Estimated by a model fitted to DFT

formula & symmetry & system & method & remark & energy of the -2/-3 transition below the conduction band bottom [eV] \\
\hline
o-HfO2 & Pca21 & Mg on Hf's site next to Nb on Hf's site & ML-HSE06 & shallow levels aren't counted & 1.18 \\